PtZr6Br15 in Im-3m by ML-r²SCAN+rVV10 => estimated energy band gap 0.0 eV
Zr$_{3}$Ga$_{2}$TcSn$_{4}$Os$_{3}$Ru$_{3}$ in P$\bar{1}$, no. 2 by ML-r²SCAN+rVV10 => estimated energy band gap 0.0 eV
Cs2Sn3 in I4/mmm by ML-r2SCAN => estimated energy band gap 0.6 eV
Sc$_{3}$Al$_{11}$Cu$_{4}$NiAu$_{17}$ in P4mm, no. 99 by ML-r2SCAN => estimated energy band gap 0.0 eV
Ca4Cu8Si2Ir3Pt3 in P-1 by ML-r2SCAN => estimated energy band gap 0.0 eV
LaYB4Os2 in P63mc by ML-r2SCAN => estimated energy band gap 0.0 eV
NaCoSi$_{2}$Ni$_{10}$ in I4/mmm, no. 139 by ML-r2SCAN => estimated energy band gap 0.0 eV
NaBa$_{7}$Ta$_{16}$O$_{48}$ in P$\bar{3}$1m, no. 162 by ML-PBEsol => estimated energy band gap 0.0 eV